Estimated by a model fitted to DFT

ScPt(110) on LuNbO4(110)
functional: ML-r2SCAN+rVV10
remark: this method failed a lab check: work of separation
interface separation energy: 1.84 J/m²